Surrogate-model predictions

Task: estimate the surrogate DFT-HSE06 result for the Mg_Hf–Be_i pair in o-hafnium dioxide in Pca21 (remark: shallow levels aren't counted).
Answer: transition level (−2/−4) above E_v 5.84 eV

Task: estimate the ML-predicted DFT-r2SCAN result for Au migration by the interstitial mechanism in SiC in F-43m (3C, charge -1).
Answer: migration barrier 1.81 eV